formula; space group; case; method; remark; ΔH_f (E_F = E_VBM + E_g/2) [eV]
CdSe; P63mc; point defect Cd_i, under the most favorable growth conditions for the defect; ML-r2SCAN+rVV10 with HSE06 band edges; further charges may be stable; 0.57